Estimated by a model fitted to DFT

With ML-estimated r2SCAN+rVV10, we obtain for a tetragonal TiGa₃(001)/tetragonal CoSn₂(110) junction an ideal work of separation (W_sep) of 2.1 J/m^2. With ML-estimated r2SCAN+rVV10, we obtain for Fm-3m Co(110) on Pnma Ir2Si(001) an ideal work of separation (W_sep) of 3.8 J/m^2. With ML-estimated r2SCAN+rVV10, we obtain for a tetragonal Ta₂Si(211)/orthorhombic NiGe(101) junction an ideal work of separation (W_sep) of 3.8 J/m^2. With ML-estimated r2SCAN+rVV10, we obtain for I4/mcm Hf2Ge(211) on Pm-3m HfRu(110) an ideal work of separation (W_sep) of 4 J/m^2. Calculations on a L12 CuAu₃(110)/cubic AuZn(111) junction with ML-estimated r2SCAN+rVV10 yield an ideal work of separation (W_sep) of 2.6 J/m^2. Calculations on a tetragonal Zr₅Te₄(110)/orthorhombic Bi₂TeO₆(010) junction with ML-estimated r2SCAN+rVV10 (remark: this method failed a lab check: work of separation) yield an ideal work of separation (W_sep) of 2.3 J/m^2. With ML-estimated r2SCAN+rVV10, we obtain for a cubic HoTl(111)/paraelectric BaAl₂O₄(0001) junction (remark: this method failed a lab check: work of separation) an ideal work of separation (W_sep) of 2.6 J/m^2. Calculations on an orthorhombic V₂B₃(010)/hexagonal YGa₂(0001) junction with ML-estimated r2SCAN+rVV10 yield an ideal work of separation (W_sep) of 3.3 J/m^2. With ML-estimated r2SCAN+rVV10, we obtain for a cubic LaRu₂(110)/D022 NbGa₃(001) junction an ideal work of separation (W_sep) of 3.4 J/m^2. Calculations on a hexagonal WC(10-10)/orthorhombic FeP₂(101) junction with ML-estimated r2SCAN+rVV10 (remark: this method failed a lab check: work of separation) yield an ideal work of separation (W_sep) of 3.5 J/m^2. With ML-estimated r2SCAN+rVV10, we obtain for a cubic FeCo(110)/tetragonal Mo₅Si₃(110) junction an ideal work of separation (W_sep) of 4.5 J/m^2. With ML-estimated r2SCAN+rVV10, we obtain for a monoclinic Ta₂Te₃(20-1)/orthorhombic HfSi₂(010) junction an ideal work of separation (W_sep) of 1.3 J/m^2. Calculations on a Be(0001) coating on RuSi(110) with ML-estimated r2SCAN+rVV10 (remark: this method has passed no lab check, and failed one on pairs that react) yield a separation work of 3.2 J/m^2. Calculations on a cubic ScN(100)/cubic AgBr(100) junction with ML-estimated r2SCAN+rVV10 yield an ideal work of separation (W_sep) of 0.6 J/m^2. With ML-estimated r2SCAN+rVV10, we obtain for P63/mmc Ta4AlC3(0001) on Fm-3m CaSe(100) (remark: this method failed a lab check: work of separation) an ideal work of separation (W_sep) of 1.2 J/m^2. With ML-estimated r2SCAN+rVV10, we obtain for a tetragonal Nb₄O₅(100)/tetragonal Y₂BiO₂(101) junction an ideal work of separation (W_sep) of 2.6 J/m^2. With ML-estimated r2SCAN+rVV10, we obtain for a cubic Li₂S(110)/orthorhombic Ca₂SnO₄(010) junction an ideal work of separation (W_sep) of 1.5 J/m^2. With ML-estimated r2SCAN+rVV10, we obtain for an orthorhombic LaScO₃(100)/perovskite YScO₃(100) junction an ideal work of separation (W_sep) of 3.1 J/m^2. Calculations on a monoclinic Pt₃Si(10-1)/mullite-type Bi₂Al₄O₉(100) junction with ML-estimated r2SCAN+rVV10 (remark: this method failed a lab check: work of separation) yield an ideal work of separation (W_sep) of 1.4 J/m^2. With ML-estimated r2SCAN+rVV10, we obtain for a cubic Sr₃SnO(110)/hexagonal LaGa₂(10-11) junction an ideal work of separation (W_sep) of 0.9 J/m^2. With ML-estimated r2SCAN+rVV10, we obtain for a tetragonal InGaSb₂(112) [zincblende (110)]/cubic CuCl(110) junction an ideal work of separation (W_sep) of 0.3 J/m^2. Calculations on a β′-NbRu(111)/hexagonal Zr(0001) junction with ML-estimated r2SCAN+rVV10 yield an ideal work of separation (W_sep) of 4.7 J/m^2. With ML-estimated r2SCAN+rVV10, we obtain for a cubic RuAl(110)/cubic VN(100) junction an ideal work of separation (W_sep) of 2.9 J/m^2. With ML-estimated r2SCAN+rVV10, we obtain for an Al(111) coating on N-terminated Ta₂N(−12−11) (remark: this method has passed no lab check, and failed one on pairs that react) a separation work of 2.6 J/m^2.